Cl28 Cs4 I1 In9 (C2/c)
functional: ML-r²SCAN+rVV10
electron effective mass: 0.76 m_e

Y2AsH2I (P-3m1)
functional: ML-DFT (r2SCAN)
electron effective mass: 0.44 m_e